Values estimated by a neural network for possibly hypothetical materials (not simulated directly)

Q: What does ML-r2SCAN give for Ga4AsP3 in P-43m?
A: The heat of formation is -0.50 eV per atom.